Predictions of a model fitted to DFT for possibly hypothetical materials

When Sr2Mg4Sn3Bi (space group #188) is calculated with ML-r2SCAN, the ε2 at 1.5 eV excluding the intraband (Drude) term is 8.

When ScSrZr2 (space group #99) is calculated with ML-r2SCAN, the ε2 at 1.5 eV excluding the intraband (Drude) term is 24.

We ran ML-r2SCAN on Ba2ZnSr3Ge4 (space group Pmmn) and found that its ε2 at 1.5 eV excluding the intraband (Drude) term is 11.

When La3Mn3P4PbO2 (space group #123) is calculated with ML-r2SCAN, the ε2 at 1.5 eV excluding the intraband (Drude) term is 8.